Surrogate-model predictions

Within ML-estimated r²SCAN+rVV10, Be(0001) on Y2SiO5(−111) (X2 oxyorthosilicate structure) (remark: this method failed a lab check: a work of adhesion's change between two substrates) is found to have a separation work of 1.27 J/m^2. Within ML-estimated r²SCAN+rVV10, P-3m1 CaMg2Sb2(0001) on P-3m1 BaMg2Bi2(0001) is found to have an ideal work of separation (W_sep) of 1.26 J/m^2.